- monoclinic LuTi₅C₃N₂ (space group C2): ML-r2SCAN meta-GGA intrinsic resistivity at 300 K 32 μΩ·cm
- cubic Ga₂RhP (space group F4̄3m): ML-r2SCAN meta-GGA intrinsic resistivity at 300 K 47 μΩ·cm
- tetragonal TiRuRh₆ (space group P4/mmm): ML-r2SCAN meta-GGA intrinsic resistivity at 300 K 16 μΩ·cm
- TaAlZnIn (space group P4/nmm): ML-r2SCAN meta-GGA intrinsic resistivity at 300 K 18 μΩ·cm
- Ti₂InC MAX phase: ML-r2SCAN meta-GGA intrinsic resistivity at 300 K 11 μΩ·cm
- Cs2PaW3O12 (space group I4/mmm): ML-r2SCAN meta-GGA intrinsic resistivity at 300 K 38 μΩ·cm
- cubic Mn₃Al (space group Fm3̄m): ML-r2SCAN meta-GGA intrinsic resistivity at 300 K 36 μΩ·cm
- BaZnGa3 (space group I4mm): ML-GGA-PBEsol intrinsic resistivity at 300 K 18 μΩ·cm